Rough figures, taken from calculations and perturbed at random.

In approximate r²SCAN (VASP, relaxed), the n-SBH change associated with germanium contacted by amorphous Ti<sub>0.50</sub>Ge<sub>0.50</sub> (sample 1) with C in place of Ge at site 2 of plane 2 (4 neighboring Ge atoms) is about 0.02 eV.
For reference, the approximate r²SCAN (VASP, unrelaxed) n-SBH change for silicon contacted by amorphous Ti<sub>0.50</sub>Si<sub>0.50</sub> (sample 1) with B in place of Si at site 1 of plane 4 (4 neighboring Si atoms) is 0.67 eV.
Method: approximate r²SCAN (VASP, relaxed); property: n-SBH change; structure: B for Si in plane 1 (site 5, with 1 Ti and 4 Si as neighbours) at a contact of amorphous Ti0.50Si0.50 on Si, wide sample 6; value: 0.07 eV.
For the As_Ge substitutional defect with 4 Ti, 1 Ge and 1 Si neighbours in the a-Ti<sub>0.62</sub>(Si,Ge)0.38 contact layer on Si<sub>0.5</sub>Ge<sub>0.5</sub> (site 2 of sample 2), the approximate HSE06 + SOC n-SBH change is about -0.20 eV.
